These calculated values have been blurred a little, so none is exact.

Note that the approximate HSE06 binding energy of the complex (neutral defects, isolated defects minus complex) for the complex formed by a substitutional Al impurity at the Si site and a substitutional N impurity at the O site in ZrSiO4 (I4_1/amd, tetragonal) is about 1.11 eV.
For the complex formed by a substitutional Al impurity at the Si site and a substitutional S impurity at the O site in low quartz (SiO2), the approximate HSE06 binding energy of the complex (neutral defects, isolated defects minus complex) is 1.88 eV.
For the binding energy of the complex (neutral defects, isolated defects minus complex) of the complex formed by a substitutional Te impurity and an O interstitial defect in Si, approximate HSE06 yields about 0.05 eV.
The approximate HSE06 result for the binding energy of the complex (neutral defects, isolated defects minus complex) of the complex formed by a substitutional Hf impurity at the Si site and a H interstitial defect in low quartz (SiO2) is about -0.1 eV.
In this work, the binding energy of the complex (neutral defects, isolated defects minus complex) for the complex formed by a substitutional Al impurity at the Si site and a vacant C site in 4H-SiC (P6_3mc, hexagonal) at the approximate HSE06 level is about 2.87 eV.
For the complex formed by a substitutional C impurity at the As site and a substitutional Mg impurity at the Ga site in GaAs, we find the approximate HSE06 binding energy of the complex (neutral defects, isolated defects minus complex) to be -0.56 eV.
The entry for interstitial O next to interstitial O in hexagonal La2O3 (P-3m1) records the approximate HSE06 binding energy of the complex (neutral defects, isolated defects minus complex) as -0.8 eV.
The approximate HSE06 prediction for the binding energy of the complex (neutral defects, isolated defects minus complex) of Hf on Al's site next to Li on Al's site in wurtzite AlN (P63mc) is 4.70 eV.
Checked the approximate HSE06 binding energy of the complex (neutral defects, isolated defects minus complex) for the complex formed by a H interstitial defect and a H interstitial defect in zircon-type ZrSiO4 and got about 3.84 eV.
Question: For the complex formed by a substitutional P impurity and a substitutional Si impurity in diamond (C), what is the binding energy of the complex (neutral defects, isolated defects minus complex) in approximate HSE06? Answer: -1.43 eV.
System: Zr on Ga's site next to a vacancy of O in β-Ga2O3 (C2/m); functional: approximate HSE06; binding energy of the complex (neutral defects, isolated defects minus complex): -0.51 eV.
